These notes report only estimates from a machine-learned model of what the named methods would give, not calculations or measurements. Some random noise has been added.

Note that the ML-estimated HSE06 E_bind (neutral defects, energy released on pairing) for As on Ge's site next to In on Ge's site in diamond-cubic Ge (Fd-3m) is about 1.79 eV.
The ML-estimated HSE06 number for the total association energy (energy released when the vacancy and all dopants come together, all species neutral) of a dopant-vacancy complex of composition BeTe2V in diamond cubic Si (Fd-3m) is 7.4 eV.
Entry for a single nickel interstitial placed at the HfRh-on-Si(111) interface (remark: an idealized interface): ML-estimated r2SCAN energy of segregation (dopant at the optimal interface site minus dopant in the semiconductor) = about -1.0 eV.
As for the Mn interstitial next to a Ta-on-Ge substitution in zinc blende SiGe (an ordered alloy), the binding energy (positive if they attract) (between neutral defects) with ML-estimated HSE06 comes out at 1.34 eV.
Method: ML-estimated HSE06; property: association energy (neutral pair from neutral constituents, energy cost of separating the pair); structure: the In(Zr)-Sb(O) associate in HZO (Pc, modeled as an ordered alloy); value: 2.2 eV.
ML-estimated HSE06 predicts the binding energy (positive if they attract) (between neutral defects) for a pair made of a molybdenum dopant on a hafnium site and a vacancy on the oxygen sublattice in ferroelectric orthorhombic hafnium oxide to be about 2.6 eV.
Our ML-estimated r2SCAN estimate of the dopant segregation energy (best interface site relative to the semiconductor interior, negative if the interface is preferred) for the arsenic-on-Ge substitution at the plane of contact between Ir and Ge(001) (remark: an idealized interface) is -1.50 eV.
The relaxed interfacial work of separation obtained with ML-estimated r2SCAN+rVV10 for the Bi(0001)/PtSi(111) (MnP structure) boundary decorated with 9.8e14 aluminum atoms per square centimetre (remark: this method has passed no lab check, and failed one on pairs that react) is about 1.18 J/m².
